Surrogate-model predictions

Compound; Space group; Case; Functional; Result
diamond cubic Si; Fd-3m; complex of Au in place of one Si atom and a K_i interstitial; ML-HSE06; binding energy associated with Au_Si(0) + K_i(+1) → Au_Si–K_i(+1) 0.3 eV
crystalline InGaZnO4, with Ga and Zn ordered in rows; -; 1NN complex of O substituting for Zn with a single Zr atom replacing Ga; estimated HSE06; energy released by the reaction O_Zn(-1) + Zr_Ga(+1) → O_Zn–Zr_Ga(0) 1.09 eV
Hf0.5Zr0.5O2 in hafnia's polar orthorhombic form, with Hf and Zr in alternate (001) planes; -; single Ti atom replacing Zr in the first coordination shell of Zn at a site normally held by Zr; ML-estimated HSE06; binding energy when E_F lies at the conduction band's bottom -0.57 eV
α-Al2O3; -; single Be atom replacing Al with Cu at an interstitial site as its nearest neighbour; ML-estimated HSE06; pair binding energy for a Fermi level at the conduction band's bottom 0.29 eV